Surrogate-model predictions

ML-r2SCAN+rVV10 run on Pm-3m HfIr3(111) on P-3m1 SrMg2As2(0001) (remark: this method failed a lab check: work of separation) finished: work of separation per unit area = 2.08 J/m2
ML-r2SCAN+rVV10 run on Pm-3m HoRh(111) on I4/mcm Pt3Ge(101) finished: work of separation per unit area = 3.55 J/m2
ML-r2SCAN+rVV10 run on CuZn (110) deposited on IrO2 (110) (rutile structure) (remark: this method has passed no lab check, and failed one on pairs that react) finished: interface separation energy = 2.47 J/m2
ML-r2SCAN+rVV10 run on hexagonal Tc (10-10)/rhombohedral KLaO2 (10-14) (remark: this method failed a lab check: work of separation) finished: work of separation per unit area = 1.13 J/m2
ML-r2SCAN+rVV10 run on P-3m1 CaZn2P2(0001) on Fm-3m ThO2(111) finished: work of separation per unit area = 1.49 J/m2
ML-r2SCAN+rVV10 run on hexagonal Co (10-11)/cubic CuBr (110) (remark: this method failed a lab check: work of separation) finished: work of separation per unit area = 1.53 J/m2
ML-r2SCAN+rVV10 run on orthorhombic Sc2Te3 (001)/cubic RbF (100) finished: work of separation per unit area = 0.64 J/m2
ML-r2SCAN+rVV10 run on Ir (111) deposited on BaO-terminated BaTiO3 (001) (cubic perovskite structure) (remark: this method failed a lab check: a work of adhesion's change between two substrates) finished: interface separation energy = 0.96 J/m2
ML-r2SCAN+rVV10 run on cubic InP (100)/tetragonal Cu2CdSiTe4 (001) finished: work of separation per unit area = 1.09 J/m2
ML-r2SCAN+rVV10 run on Fm-3m NbN(100) on Pnnm RuSb2(010) (remark: this method failed a lab check: work of separation) finished: work of separation per unit area = 1.5 J/m2
ML-r2SCAN+rVV10 run on Fm-3m TiC(100) on P63/mmc K3Sb(0001) (remark: this method failed a lab check: work of separation) finished: work of separation per unit area = 0.46 J/m2
ML-r2SCAN+rVV10 run on orthorhombic YGe3 (010)/monoclinic Pt5Se4 (001) finished: work of separation per unit area = 2.45 J/m2
ML-r2SCAN+rVV10 run on Im-3m Mo(100) on Fd-3m LaMg2(111) finished: work of separation per unit area = 2.97 J/m2
ML-r2SCAN+rVV10 run on L21 Co2MnAl (100)/body-centered tetragonal In (101) finished: work of separation per unit area = 2.62 J/m2
ML-r2SCAN+rVV10 run on I4/mmm NbGa3(001) on P-6m2 TaN(11-20) finished: work of separation per unit area = 3.42 J/m2
ML-r2SCAN+rVV10 run on P212121 BeO2H2(101) on Pa-3 RuTe2(111) finished: work of separation per unit area = 0.39 J/m2
ML-r2SCAN+rVV10 run on fcc Ag (111)/cubic SrHg (111) finished: work of separation per unit area = 1.6 J/m2
ML-r2SCAN+rVV10 run on P63/mmc VP(10-10) on I4/mmm Ba2ZrS4(001) (remark: this method failed a lab check: work of separation) finished: work of separation per unit area = 0.54 J/m2
ML-r2SCAN+rVV10 run on half-Heusler YNiSb (110)/tetragonal HgCdTe2 (100) [zincblende (110)] finished: work of separation per unit area = 1.71 J/m2
ML-r2SCAN+rVV10 run on Li (110) deposited on VSi-terminated V3Si (001) (A15 structure) (remark: this method has passed no lab check, and failed one on pairs that react) finished: interface separation energy = 2.16 J/m2
ML-r2SCAN+rVV10 run on P-3m1 PdTe2(0001) on P63/mcm Sc5Ge3(0001) finished: work of separation per unit area = 2.34 J/m2
ML-r2SCAN+rVV10 run on rhombohedral HgIn (10-14)/tetragonal Ag2BaGeS4 (110) (remark: this method failed a lab check: work of separation) finished: work of separation per unit area = 1.05 J/m2
ML-r2SCAN+rVV10 run on Pm-3m VIr3(100) on Fd-3m HfW2(100) finished: work of separation per unit area = 6.18 J/m2
ML-r2SCAN+rVV10 run on I4/mmm In(101) on Cmcm VB(010) finished: work of separation per unit area = 3.09 J/m2